Estimated by a model fitted to DFT

With ML-estimated HSE, we obtain for Br on O's site next to P on O's site in monoclinic HfO2 in P21/c a complex binding energy for (Br_O–P_O)^{+2} from Br_O^{+1} + P_O^{+1} (> 0 is attractive) of 0.79 eV.